Estimates from a network trained on simulations for possibly hypothetical materials (not first-principles results).

Q: What does ML-r2SCAN+rVV10 give for a film of cubic TiC(100) on cubic Cu(111), fit 3 (remark: this method failed a lab check)?
A: The work of separation is 2.5 J m-2.

Task: estimate the ML-r2SCAN+rVV10 result for a film of tetragonal KAgO(110) on rhombohedral Sb(0001) (remark: this method failed a lab check).
Answer: work of separation 0.3 J m-2